{"compound": "Cu3Sn", "space_group": "P6_3/mmc", "method": "ML-r2SCAN", "phonon-limited resistivity at 300 K [μΩ cm]": 6.9}